# Surrogate-model predictions for materials that may not exist

Task: estimate the ML-r²SCAN+rVV10 result for Ge4 Mg1 Sn3 Te8 (R3m).
Answer: conduction-band effective mass 0.238 m₀

Task: estimate the ML-r²SCAN with HSE06's shift result for Ga0.17Te0.71S0.12 glass (remark: a learned potential made the glass; this method failed a lab check).
Answer: predicted E_Tauc 0.62 eV

Q: What does ML-r²SCAN+rVV10 with HSE06 band edges give for LaYO3(001) on top of InSb(110)?
A: The VBM of LaYO3 relative to InSb is -2.64 eV.

Q: What does ML-r²SCAN+rVV10 give for amorphous In83Zn12Ni5 oxide (remark: a learned potential made the glass)?
A: The ρ is 6.76 g/cm³.